Estimates, from a fitted model

Columns: ML-estimated static relative permittivity; ML-estimated formation enthalpy [eV per atom]
SnC: 12.7 0.49
NaYTa2O7: 41.0 -3.19
PI5: 6.6 -0.08
Sr2Ti3O8: 93 -3.40
Sc6Fe4Se13: 15.8 -1.33
K0.95Li0.05F: 5.7 -2.96
Ba2RbTa3O10: 42.4 -3.16
Na1.6Ag0.4MoO4: 7.5 -1.94
Ca2Ge2MgO7: 12.8 -2.73
RbY(PbO3)2: 20.7 -1.87
NaSrVO4 (space group Cmcm): 9.7 -2.77
Sn3Bi2Ir2O13: 21.7 -1.43
Li2TeC2: 10.8 -0.23
Cs8Ho2Fe4S13: 9.7 -1.41
BaPtO3: 14.6 -1.79
Ca2Cu2TeBr2O6: 8.7 -1.79
Ca5Ta2Nb2O15: 34.0 -3.27
Ta6VSb3O25: 29.2 -2.52
Sr4DyB3O10: 10.6 -3.25
Sr3CaSb2O9: 14.2 -2.70
Ho2MnZnO6: 18.3 -2.95
PbSr(SO4)2: 23.8 -2.00
ZnSr(SO4)2: 8.3 -2.11
CaZrTa2O8: 27.9 -3.39
RbBaBP2O8: 7.1 -2.88
YbVSe4: 16.5 -1.13
SrSi2(BiO4)2: 18.1 -2.49
ErTiO3: 14.8 -3.59
Hf3SnTe8: 27.0 -0.75
BaEu2Sc2O7: 23.0 -3.62
CaCs2Mo2O8: 7.6 -2.42
Li3VS3O: 7.3 -1.53